Estimates, from a fitted model

Columns: ML-estimated bulk modulus [GPa]; ML-estimated tensile modulus [GPa]; ML-estimated enthalpy of formation ΔH_f [eV/atom]; ML-estimated volume per atom [Å³ per atom]
YbRh2Ge2, 140 142 -0.87 17.2
Cs4Pb3C2O9, 25 27.1 -1.63 22
ZnH6SSeO10, 35 47.5 -1.21 10.0
CoSCl, 34 61 -0.73 18.0
CsLi3Pt, 15 19.6 -0.27 26
Li2NiGeO5, 90 137 -1.76 9.8
CaH4N2O8, 31 38.1 -1.04 10.1
CaNiSi1.96Ge0.04Se6, 39 49.2 -0.83 23
Fe3Te2Au, 54 62 -0.09 19.0
AlZrTe3 (P-31m, trigonal), 31 48.0 -0.85 30
Ti3Sn0.42Ge0.58C2, 170 292 -0.88 12.7
MgBrF (P4/nmm, tetragonal), 40 59 -2.82 18.6
Mn2IrRh, 190 297 -0.31 13.7
Fe0.991Mn0.1Al1.908O4, 200 222 -2.90 9.8
Zr4Zn2O, 130 169 -1.07 17.4
Y2LuPS7, 65 78 -1.73 21
MnSnBiO (P4/nmm, tetragonal), 53 54 -0.80 21
MoAs, 180 265 -0.33 16.1
Pd0.15Au0.85, 180 96 -0.05 16.6
Nb3N5, 290 363 -0.96 10.7
KNi1.2Co0.8In9, 53 63 -0.16 24
MgPt, 130 152 -0.80 15.4
NbSi0.833Pt0.147, 200 300 -0.71 15.5
NaHoTe2O6, 43 63 -2.03 15.6
MgTe3O9, 80 135 -1.43 12.3
MgTiGeO5, 140 200 -2.76 11.4
Mg2CaCu2(YO4)2, 130 193 -2.78 11.5
Ba0.3La0.7B6, 170 323 -0.50 10.5
NH2, 12 16.8 -0.13 7.9
Eu2CuS3, 68 80 -1.83 22
FeRuO3, 230 211 -1.39 10.2
Ti0.57Zr0.43Si2 (Cmcm, orthorhombic), 130 253 -0.63 15.3